TiMn2Rh [P6/mmm] / ML-r²SCAN / shear modulus 69 GPa
C20H15HgN2O2 [#2] / ML-r²SCAN+rVV10 / hole mass 6.5 m_e